Estimates for ideal, clean interfaces

Cmc2_1 BaMgF4(010) on Fm-3m NaCl(110) | surrogate r2SCAN+rVV10 | work of separation 0.6 J/m²